ML estimates for real and hypothetical materials.

a-Se50Sb45Ga5 | ML-r2SCAN+rVV10 (remark: a learned potential made the glass) | modulus of elasticity: 22.6 GPa
(112)-oriented orthorhombic HfFeF6 surface (space group Immm, orthorhombic), from the bulk band edges | ML-r2SCAN+U | VBM depth below vacuum: 6.50 eV
Ba2MgO3 (space group P-3m1), interstitial H | an ML model of the study of a defect (r2SCAN, against HSE06's band edges) (remark: further charges may be stable) | defect formation energy at mid-gap under the most favorable growth conditions: 0.18 eV
tetragonal SnAl2BeN4 (space group I-42m, tetragonal), point defect Li_Be, growth conditions most conducive to defect formation | ML-r2SCAN with HSE06 band edges (remark: further charges may be stable) | energy of defect formation with the Fermi level at the gap centre: 1.21 eV
a-S40Te23Se21Ge16 | ML-r2SCAN (remark: a learned potential made the glass) | static dielectric constant ε0: 10.7
SrSeO3 (space group P21/m), Li on Sr's site | ML-r2SCAN with HSE06 band edges (remark: further charges may be stable) | acceptor ionization energy (0/1-): 1.22 eV
amorphous Si41Ti38Sr21 oxide | ML-r2SCAN (remark: a learned potential made the glass) | energy of formation (E_form): -3.09 eV atom⁻¹
trigonal Ca5U2Pa2C10 (space group P-3m1, trigonal) | ML-r2SCAN | predicted energy band gap: 0.00 eV
cubic copper vanadium telluride (Cu3VTe4) (space group P-43m, cubic) | ML-r2SCAN | electronic part of the relative permittivity at the r²SCAN level: 10.7
KIr2Sb2 (space group P4/nmm), Sb and Ir on each other's sites, charge: 0 | ML-r2SCAN | swap energy ΔE_swap for two nearby atoms: 2.32 eV
hexagonal Rh9Ru8Pd3 (space group P-6m2, hexagonal) | ML-r2SCAN | ħω_p: 5.44 eV
SrMg(110) (Pm-3m)/Te(10-10) (P3_121) interface | ML-r2SCAN+rVV10 with HSE06 band edges (remark: this method failed a lab check) | n-SBH: 0.28 eV
orthorhombic Rh16Pt4CrTa (space group Cmmm, orthorhombic) | ML-r2SCAN | enthalpy of formation: -0.18 eV atom⁻¹
trigonal bismuth(III) sulfide (Bi2S3) (space group P-3m1, trigonal), point defect Va_S×, S-rich conditions | ML-HSE06+D3 | defect formation enthalpy ΔHf: 1.78 eV
ZnNi7O8 (space group Cmc21), temperature: 300 | ML-r2SCAN | average lattice thermal conductivity κL at 300 K without isotope scattering (Boltzmann transport equation, r2SCAN): 24.2 W/(m·K)
orthorhombic Al2ZnAs2Te (space group Pmn2_1, orthorhombic) | ML-HSE06 with spin-orbit coupling where it matters, averaged at 300 K, over all directions | average hole effective mass (HSE06): 0.47 m_0